Task: estimate the ML-r2SCAN+U result for FeGaRh2O6 in P-6m2.
Answer: formation energy -1.42 eV per atom